Approximate values from a learned model (not simulated directly):

[ML-DFT-r2SCAN] Tm2OH4 [R3m] (remark: 4f moments left out): net spin moment = 0.000 μ_B/atom
[ML-DFT-r2SCAN] amorphous Zr60W28Ni12 (remark: a learned potential made the glass): mean nearest-neighbour bond distance = 3.048 angstrom
[ML-DFT-r2SCAN] AlSi3C3P [Pm]: vib. free energy (50 K) = 96.5 meV/atom
[ML-PBEsol+U] In2V2O7 [C2/m]: integrated molar absorption coefficient of the strongest IR band = 3483 km/mol